Machine-learning estimates for known or invented materials (not simulated directly):

When 4H-SiC covered by a-Si0.8Ho0.2O1.9 is calculated with ML-r²SCAN with hybrid band edges (remark: a learned potential made the glass; this method failed a lab check; 4f levels left out), the electron barrier height is 2.35 eV. We ran ML-r²SCAN with hybrid band edges on amorphous Si0.9B0.1O1.95 on 4H-SiC (remark: a learned potential made the glass; this method failed a lab check) and found that its electron barrier height is 3.19 eV. We ran ML-r²SCAN with hybrid band edges on Si3Ge covered by a-GaScO3 (remark: a learned potential made the glass; this method failed a lab check) and found that its electron barrier height is 0.97 eV. We ran ML-r²SCAN with hybrid band edges on GaN covered by a-Si0.6Hf0.4O1.45Ba0.36 (remark: a learned potential made the glass; this method failed a lab check) and found that its electron barrier height is 2.37 eV. We ran ML-r²SCAN with hybrid band edges on GaN covered by a-Sc0.7B0.3O1.5 (remark: a learned potential made the glass; this method failed a lab check) and found that its electron barrier height is 2.42 eV. When Ge7Sn covered by a-Sc2O3 is calculated with ML-r²SCAN with hybrid band edges (remark: a learned potential made the glass; this method failed a lab check), the electron barrier height is 3.01 eV. We ran ML-r²SCAN with hybrid band edges on Si3Ge covered by a-TiO1.71N0.19 (remark: a learned potential made the glass; this method failed a lab check) and found that its electron barrier height is 0.15 eV. When monolayer MoS2 covered by a-Sc0.7Zr0.3O1.2N0.3 is calculated with ML-r²SCAN with hybrid band edges (remark: a learned potential made the glass; this method failed a lab check), the electron barrier height is 2.24 eV. When InAlAs2 covered by a-HfMgO3 is calculated with ML-r²SCAN with hybrid band edges (remark: a learned potential made the glass; this method failed a lab check), the electron barrier height is 1.89 eV. When amorphous Nb0.8Hf0.2O1.75N0.44 on 4H-SiC is calculated with ML-r²SCAN with hybrid band edges (remark: a learned potential made the glass; this method failed a lab check), the electron barrier height is -0.60 eV. We ran ML-r²SCAN with hybrid band edges on monolayer WS2 covered by a-Ta0.7Ti0.3O2.35 (remark: a learned potential made the glass; this method failed a lab check) and found that its electron barrier height is 0.45 eV. We ran ML-r²SCAN with hybrid band edges on amorphous InTaO4 on InAs (remark: a learned potential made the glass; this method failed a lab check) and found that its electron barrier height is 2.00 eV. We ran ML-r²SCAN with hybrid band edges on InAs covered by a-Zr0.6Hf0.4O2 (remark: a learned potential made the glass; this method failed a lab check) and found that its electron barrier height is 3.03 eV. When 4H-SiC covered by a-Sc0.6Hf0.4O1.46N0.16 is calculated with ML-r²SCAN with hybrid band edges (remark: a learned potential made the glass; this method failed a lab check), the electron barrier height is 0.49 eV. We ran ML-r²SCAN with hybrid band edges on GaN covered by a-Tb0.6In0.4O1.5 (remark: a learned potential made the glass; this method failed a lab check; 4f levels left out) and found that its electron barrier height is -0.26 eV. When Ge7Sn covered by a-Nb2O5 is calculated with ML-r²SCAN with hybrid band edges (remark: a learned potential made the glass; this method failed a lab check), the electron barrier height is 1.35 eV.